{"compound": "Mg2Ni3Ga", "space_group": "R-3m", "system": "(10-17) surface", "method": "ML-DFT-r2SCAN", "surface energy γ [J/m^2]": 1.68}
{"compound": "Na₃LiTi₂Se₆", "space_group": "C2/m", "method": "ML-DFT-r2SCAN", "optical dielectric constant calculated with r2SCAN": 9.1}